Surrogate-model predictions

- Fm-3m NbC(100)/P63/mmc CuS(0001) stack: ML-r2SCAN+rVV10 ideal work of separation (W_sep) 1.7 J m-2
- P63/mmc CrSb(0001)/Fm-3m Cs2PtCl6(111) stack: ML-r2SCAN+rVV10 (remark: this method failed a lab check: work of separation) ideal work of separation (W_sep) 1.1 J m-2
- P63/mmc Mg(10-10)/P63mc ZnS(10-10) stack: ML-r2SCAN+rVV10 (remark: this method failed a lab check: work of separation) ideal work of separation (W_sep) 0.9 J m-2
- Fm-3m Ir2P(110)/Fm-3m Ag(100) stack: ML-r2SCAN+rVV10 ideal work of separation (W_sep) 2.7 J m-2
- P6422 TaSi2(10-10) on I4/mmm Sr3Ti2O7(001): ML-r2SCAN+rVV10 (remark: this method failed a lab check: work of separation) ideal work of separation (W_sep) 1.9 J m-2
- Fm-3m ScSb(100)/P63/mmc Mo2GaC(0001) stack: ML-r2SCAN+rVV10 ideal work of separation (W_sep) 3 J m-2
- P4/mmm PdHg(101)/R-3m RbTbSe2(10-14) stack: ML-r2SCAN+rVV10 (remark: this method failed a lab check: work of separation) ideal work of separation (W_sep) 0.7 J m-2
- P-6m2 NbN(10-10)/P63/mmc MoSe2(0001) stack: ML-r2SCAN+rVV10 (remark: this method failed a lab check: work of separation) ideal work of separation (W_sep) 0.4 J m-2
- I4/mmm Ca4P2O(001) on Fm-3m NaF(100): ML-r2SCAN+rVV10 ideal work of separation (W_sep) 0.6 J m-2
- Pm-3m YMg(100) on I4/mmm WSi2(110): ML-r2SCAN+rVV10 ideal work of separation (W_sep) 3.1 J m-2
- Cmcm NbB(010) on F-43m InSb(110): ML-r2SCAN+rVV10 (remark: this method failed a lab check: work of separation) ideal work of separation (W_sep) 2.6 J m-2
- Ce(111) on C(0001) (graphite structure): ML-r2SCAN+rVV10 (remark: this method failed its lab check) separation work 0.6 J m-2